A fitted model's guesses for materials that may not exist (not first-principles results):

V2Mo6Cr (P-3m1)
functional: ML-r²SCAN
shear modulus of elasticity: 105 GPa

MgCuSi2P4 (I-4)
functional: ML-r²SCAN
shear modulus of elasticity: 31.5 GPa